Machine-learning estimates, not calculations

Ca(111) on CeO2(111) (fluorite structure) by ML-r²SCAN+rVV10 (remark: this method failed a lab check: a work of adhesion's change between two substrates) → ideal work of separation (W$_{sep}$) 2.59 J/m²
film of bcc W(110) on MoSi$_2$(001) by ML-r²SCAN+rVV10 → separation work 4.74 J/m²
Co(0001) in contact with CaMoO$_4$(001) (scheelite structure) by ML-r²SCAN+rVV10 (remark: this method failed a lab check: a work of adhesion's change between two substrates) → ideal work of separation (W$_{sep}$) 1.09 J/m²
film of HfB$_2$(11$\bar{2}$0) on Ta$_2$O$_5$(100) by ML-r²SCAN+rVV10 (remark: this method failed a lab check: work of separation) → separation work 2.06 J/m²
film of Ti$_2$N(111) on Nb$_3$Si$_2$(100) by ML-r²SCAN+rVV10 → separation work 3.63 J/m²
film of ZnWO$_4$(110) on BaMg$_2$P$_2$(0001) by ML-r²SCAN+rVV10 → separation work 1.22 J/m²
film of IrF$_3$(01$\bar{1}$2) on triclinic HfZrO$_4$(001) [baddeleyite (001)] by ML-r²SCAN+rVV10 → separation work 2.58 J/m²
film of Ni$_2$Ge(100) on orthorhombic CsPbBr$_3$(010) by ML-r²SCAN+rVV10 (remark: this method failed a lab check: work of separation) → separation work 0.91 J/m²
film of V$_3$B$_4$(110) on YNi$_2$(111) by ML-r²SCAN+rVV10 → separation work 3.75 J/m²
film of Pt$_2$Si(101) on Y$_2$BiO$_2$(101) by ML-r²SCAN+rVV10 → separation work 1.57 J/m²
film of CrGeTe$_3$(0001) on YOF(0001) by ML-r²SCAN+rVV10 → separation work 0.37 J/m²
Ce(001) in contact with NaF(110) (rock salt structure) by ML-r²SCAN+rVV10 (remark: this method failed a lab check: a work of adhesion's change between two substrates) → ideal work of separation (W$_{sep}$) 0.76 J/m²
film of CaTi$_2$O$_4$(010) on tetragonal GeO$_2$(110) by ML-r²SCAN+rVV10 (remark: this method failed a lab check: work of separation) → separation work 1.89 J/m²
film of ZrB$_{12}$(100) on SrWO$_4$(001) by ML-r²SCAN+rVV10 (remark: this method failed a lab check: work of separation) → separation work 1.22 J/m²
I4/mmm WSi2(001) on I4/mcm Nb5Si3(100) by ML-r²SCAN+rVV10 → separation work 4.18 J/m²
film of CaI$_2$(0001) on CuGaS$_2$(110) by ML-r²SCAN+rVV10 → separation work 0.19 J/m²
Cu(111) in contact with AlF$_3$(11$\bar{2}$0) (rhombohedral trifluoride structure) by ML-r²SCAN+rVV10 (remark: this method failed a lab check: a work of adhesion's change between two substrates) → ideal work of separation (W$_{sep}$) 0.32 J/m²
film of TiGa$_3$(101) on MoC(11$\bar{2}$0) by ML-r²SCAN+rVV10 → separation work 3.54 J/m²
film of ZnSe$_2$(100) on Bi$_2$OS$_2$(001) by ML-r²SCAN+rVV10 → separation work 0.33 J/m²
film of Sn(110) on SrAl$_4$O$_7$(110) by ML-r²SCAN+rVV10 (remark: this method failed a lab check: work of separation) → separation work 1.04 J/m²
film of Sc$_2$C(0001) on Ti$_5$Si$_3$(10$\bar{1}$1) by ML-r²SCAN+rVV10 → separation work 2.58 J/m²
C2/c LuNbO4(010) on R-3m CaCN2(01-12) by ML-r²SCAN+rVV10 → separation work 0.83 J/m²
P63/mmc PtSb(10-10) on Fd-3m PrMg2(111) by ML-r²SCAN+rVV10 → separation work 2.4 J/m²
film of Ir(111) on BaAg$_5$(11$\bar{2}$1) by ML-r²SCAN+rVV10 → separation work 2.77 J/m²